# Learned estimates of DFT results for real and hypothetical materials

vanadium (V) (space group No. 194), isolated Al impurity by ML-r2SCAN+rVV10 -> heat of solution from its element -0.76 eV